# Neural-network predictions for materials that may not exist (not simulated directly)

| formula | theory | remark | zero-frequency dielectric constant |
|---|---|---|---|
| amorphous GaGeSiOx (Ga:Ge:Si = 62:25:13) | ML-r²SCAN | a learned potential made the glass | 9.1 |
| amorphous Hf-Al-O-N (cation ratio Hf:Al = 85:15, N/(N+O) = 0.22) | ML-r²SCAN | a learned potential made the glass | 20.3 |